According to ML-r²SCAN+rVV10, O₁₄H₁₀Br₂Cu₂N₄ (C2/c) has a mean electron effective mass of 22.7 m_e.

At the ML-HSE06 + SOC level, the InₓAl₁₋ₓP (x = 0.625)/MgS₁₋ₓSeₓ (x = 0.1875) heterojunction, strained to GaAs (001) (remark: this method failed a lab check) shows an electron barrier from the first layer into the second of 0.16 eV.

At the ML-r2SCAN level, Ca2Al4ZnCoNi2 (P-4m2) shows a bulk modulus of 78 GPa.

According to ML-r2SCAN, Ba6Ag16N (Im-3m) has a bulk modulus of 46.5 GPa.

At the ML-r2SCAN level, monoclinic cesium hydrogen sulfate shows an electronic permittivity of 2.26.

According to ML-r2SCAN, YCuS₂ (P3m1) has a mean lattice thermal conductivity with one isotope of each element at 300 K by the Boltzmann equation in r2SCAN of 4.0 W/(m K).

According to ML-r2SCAN, the a-SiO₂/a-HfO₂ interface with In–Ce oxide interlayer (cation ratio 75:25) (remark: a learned potential made the glass; this method failed a lab check; the HfO2 is largely crystalline) has a threshold shift of -0.244 V.

At the ML-r2SCAN level, Ba2Li3Y3ZnSe9 (Cmcm) shows an electronic permittivity by r2SCAN of 5.77.